Predictions of a model fitted to DFT for real and hypothetical materials:

Calculations on the interface of PbHfO3 with PbZr0.5Hf0.5O3, coherently strained to (001)-oriented SrHfO3 with an ML model of a dielectric-dependent hybrid + SOC (remark: this method failed a lab check) yield a hole barrier from the first layer into the second of 0.03 eV. Calculations on KNbO3/SrZrO3 on SrTiO3(001) with an ML model of a dielectric-dependent hybrid + SOC (remark: this method failed a lab check) yield a hole barrier from the first layer into the second of 0.34 eV. With an ML model of a dielectric-dependent hybrid + SOC, we obtain for β-Al0.25In0.25Ga1.5O3/β-In0.25Ga1.75O3 on β-Al0.25Ga1.75O3(−201) (remark: this method failed a lab check) a hole barrier from the first layer into the second of -0.02 eV. Calculations on BiAl0.75Lu0.25O3/AgNbO3 on Ba0.5Ca0.5Sn0.75Ti0.25O3(001) with an ML model of a dielectric-dependent hybrid + SOC (remark: this method failed a lab check) yield a hole barrier from the first layer into the second of -0.29 eV. Calculations on the interface of LaScO3 with BaTiO3, coherently strained to (001)-oriented CaZrO3 with an ML model of a dielectric-dependent hybrid + SOC (remark: this method failed a lab check) yield a hole barrier from the first layer into the second of -0.29 eV. Calculations on the interface of Y0.5Bi0.5ScO3 with BiAl0.25Sc0.75O3, coherently strained to (001)-oriented NaTa0.5Nb0.5O3 with an ML model of a dielectric-dependent hybrid + SOC (remark: this method failed a lab check) yield a hole barrier from the first layer into the second of 0.11 eV. With an ML model of a dielectric-dependent hybrid + SOC, we obtain for the interface of Sr0.5Pb0.5Sn0.75Ti0.25O3 with PbHfO3, coherently strained to (001)-oriented Sr0.5Ca0.5Hf0.25Sn0.75O3 (remark: this method failed a lab check) a hole barrier from the first layer into the second of -0.19 eV. Calculations on SrZrO3/K0.5Ag0.5TaO3 on K0.5Ag0.5TaO3(001) with an ML model of a dielectric-dependent hybrid + SOC (remark: this method failed a lab check) yield a hole barrier from the first layer into the second of -0.58 eV. With an ML model of a dielectric-dependent hybrid + SOC, we obtain for the interface of CaSnO3 with Ba0.5Pb0.5Zr0.5Ge0.5O3, coherently strained to (001)-oriented SrZrO3 (remark: this method failed a lab check) a hole barrier from the first layer into the second of -1.02 eV. With an ML model of a dielectric-dependent hybrid + SOC, we obtain for the interface of KTa0.25Nb0.75O3 with BaZr0.75Sn0.25O3, coherently strained to (001)-oriented LaScO3 (remark: this method failed a lab check) a hole barrier from the first layer into the second of 0.54 eV. Calculations on NaSbO3/LaAl0.25Sc0.75O3 on CaTi0.75Ge0.25O3(001) with an ML model of a dielectric-dependent hybrid + SOC (remark: this method failed a lab check) yield a hole barrier from the first layer into the second of -1.15 eV. Calculations on the interface of CaZr0.75Sn0.25O3 with SrZr0.25Sn0.75O3, coherently strained to (001)-oriented Ba0.5Pb0.5Zr0.5Ge0.5O3 with an ML model of a dielectric-dependent hybrid + SOC (remark: this method failed a lab check) yield a hole barrier from the first layer into the second of 0.15 eV. With an ML model of a dielectric-dependent hybrid + SOC, we obtain for Sr0.5Ca0.5TiO3/Ba0.5Ca0.5Zr0.25Hf0.75O3 on KNbO3(001) (remark: this method failed a lab check) a hole barrier from the first layer into the second of 0.69 eV. Calculations on the interface of BaTiO3 with Na0.5Ag0.5TaO3, coherently strained to (001)-oriented SrTi0.5Ge0.5O3 with an ML model of a dielectric-dependent hybrid + SOC (remark: this method failed a lab check) yield a hole barrier from the first layer into the second of -0.14 eV. With an ML model of a dielectric-dependent hybrid + SOC, we obtain for the interface of KTa0.5Nb0.5O3 with LaGaO3, coherently strained to (001)-oriented LaAlO3 (remark: this method failed a lab check) a hole barrier from the first layer into the second of -0.03 eV. With an ML model of a dielectric-dependent hybrid + SOC, we obtain for the interface of Sr0.5Pb0.5Ti0.25Ge0.75O3 with BaSn0.5Ge0.5O3, coherently strained to (001)-oriented PbSnO3 (remark: this method failed a lab check) a hole barrier from the first layer into the second of 0.87 eV. With an ML model of a dielectric-dependent hybrid + SOC, we obtain for the interface of BaTiO3 with Y0.5Bi0.5Al0.25Sc0.75O3, coherently strained to (001)-oriented SrTiO3 (remark: this method failed a lab check) a hole barrier from the first layer into the second of -0.85 eV. Calculations on the interface of KTaO3 with YLuO3, coherently strained to (001)-oriented LaScO3 with an ML model of a dielectric-dependent hybrid + SOC (remark: this method failed a lab check) yield a hole barrier from the first layer into the second of -0.27 eV. Calculations on the interface of La0.5Bi0.5ScO3 with LaSc0.25Lu0.75O3, coherently strained to (001)-oriented YScO3 with an ML model of a dielectric-dependent hybrid + SOC (remark: this method failed a lab check) yield a hole barrier from the first layer into the second of 0.34 eV. With an ML model of a dielectric-dependent hybrid + SOC, we obtain for SrHfO3/CaHfO3 on SrSnO3(001) (remark: this method failed a lab check) a hole barrier from the first layer into the second of -0.09 eV. Calculations on the interface of PbHf0.25Sn0.75O3 with PbHfO3, coherently strained to (001)-oriented SrTiO3 with an ML model of a dielectric-dependent hybrid + SOC (remark: this method failed a lab check) yield a hole barrier from the first layer into the second of -0.19 eV. With an ML model of a dielectric-dependent hybrid + SOC, we obtain for β-Al1.25Ga0.75O3/β-Al2O3 on β-Ga2O3(010) (remark: this method failed a lab check) a hole barrier from the first layer into the second of 0.08 eV. With an ML model of a dielectric-dependent hybrid + SOC, we obtain for the interface of β-Al0.75Ga1.25O3 with β-AlIn0.5Ga0.5O3, coherently strained to (001)-oriented β-Al0.25Ga1.75O3 (remark: this method failed a lab check) a hole barrier from the first layer into the second of -0.15 eV. Calculations on the interface of PbZr0.5Ti0.5O3 with BaSn0.5Ti0.5O3, coherently strained to (001)-oriented LaScO3 with an ML model of a dielectric-dependent hybrid + SOC (remark: this method failed a lab check) yield a hole barrier from the first layer into the second of 1.10 eV.